Estimates, from a fitted model

Columns: ML-estimated highest phonon frequency [cm⁻¹]; ML-estimated Debye temperature θ_D [K]; ML-estimated bulk modulus [gigapascals]; ML-estimated temperature of fusion [K]; ML-estimated coefficient of thermal expansion [10⁻⁶/K]
Sn3AsO5F (space group P2_1/c, monoclinic): 814, 258, 39, 1012, 15.3
Hg0.9Cd0.1Te: 151, 138, 44, 904, 5.4
CeAuAs2: 187, 228, 90, 1508, 14.9
Be4AlFeO7: 950, 900, 200, 1885, 7.0
Dy3WCl3O9: 959, 288, 80, 1306, 14.9
Sn2Sb2Se5 (space group P-3m1): 202, 193, 42, 903, 16.5
CoTi0.95V0.05O3 (space group R-3): 705, 562, 180, 1799, 9.7
Cd2PbS4: 329, 201, 45, 1042, 11.8
ScEuS3Ag (space group Cmcm, orthorhombic): 312, 271, 64, 1526, 13.0
KNbNd2O6: 752, 380, 100, 2153, 10.4
CoAs0.35P2.65: 488, 611, 160, 1494, 7.3
CeNSn: 504, 255, 74, 1725, 14.4
Li4Al23: 362, 474, 64, 888, 20.4
SmSbO4: 749, 427, 160, 2006, 7.3
NbCu3O8: 799, 384, 67, 1152, 11.6
Ca4Cu3Si20: 451, 480, 90, 1157, 9.9
BaMnF9: 760, 236, 26, 501, 22.3
TiFeBiMgO6: 747, 449, 140, 1499, 8.0
Li2.16Fe3Ge0.84O8: 741, 569, 140, 1381, 11.2
LiNO2: 1378, 359, 26, 524, 33.7
Na2TiS3: 406, 301, 35, 1048, 25.1
RhAl2S4: 480, 377, 75, 1501, 10.3
CsSeCO0.1N0.9: 2255, 117, 12, 532, 32.8
SrY2MgO5: 680, 502, 130, 2200, 11.2
NaSeSiN: 1056, 330, 50, 1144, 14.9
Fe3Si2S6: 588, 344, 62, 1380, 12.1
AuSe2Cl: 272, 149, 32, 629, 22.6
SnAs4: 238, 235, 45, 786, 14.1
GdRh2SiN: 594, 339, 180, 1930, 9.5
BaGaSn4H13: 2002, 207, 14, 423, 24.2
GdNa2ClO2: 462, 348, 58, 1568, 20.4
Cd4SnSe6: 227, 176, 35, 1169, 8.9